Learned estimates of DFT results for materials that may not exist:

ML-r²SCAN predicts that Y2Pd2Bi (P4/mbm) has a room-temperature resistivity of 35.1 μΩ-cm.

ML-r²SCAN predicts that Zn9Ag2Sr (R-3m) has a room-temperature resistivity of 22.1 μΩ-cm.

ML-r²SCAN predicts that NdCuAl3 (I4mm) has a room-temperature resistivity of 12.4 μΩ-cm.

ML-r²SCAN gives GaCuNiSi (P-6) a room-temperature resistivity of 11.1 μΩ-cm.

ML-r²SCAN gives Hg2InSe (C2/m) a room-temperature resistivity of 57 μΩ-cm.

ML-GGA-PBEsol predicts that Pd2Al19Gd2La3 (Cm) has a room-temperature resistivity of 39.9 μΩ-cm.

ML-GGA-PBEsol gives Ga5Mn2 (P4/mbm) a room-temperature resistivity of 38.9 μΩ-cm.

ML-r²SCAN gives AuGa4 (Ccce) a room-temperature resistivity of 24.7 μΩ-cm.

ML-r²SCAN gives Al3IrPa2 (P6_3/mmc) a room-temperature resistivity of 76 μΩ-cm.

ML-r²SCAN gives CuMg2Sr (Cmcm) a room-temperature resistivity of 16.3 μΩ-cm.

ML-r²SCAN predicts that Pt4RhCa2Ge2 (I4/mmm) has a room-temperature resistivity of 35.5 μΩ-cm.

ML-r²SCAN gives Pd2GaAl6 (I23) a room-temperature resistivity of 15.7 μΩ-cm.

ML-r²SCAN predicts that Pt5Pd3NiHf2 (R3m) has a room-temperature resistivity of 22.0 μΩ-cm.

ML-r²SCAN predicts that Ga3In9N10 (Pmm2) has a room-temperature resistivity of 29.4 μΩ-cm.

ML-r²SCAN predicts that Ir8La3Ca (R3m) has a room-temperature resistivity of 112 μΩ-cm.

ML-r²SCAN predicts that Ti6Zr7N11 (P-42_1m) has a room-temperature resistivity of 56 μΩ-cm.